Estimates for ideal, clean interfaces

crystal & functional & remark & work of separation [J/m²] \\
\hline
Im$\bar{3}$m W(100)/Pm$\bar{3}$m SrZrO$_3$(100) interface & ML-predicted r2SCAN+rVV10 & this method failed a lab check: work of separation & 2.26 \\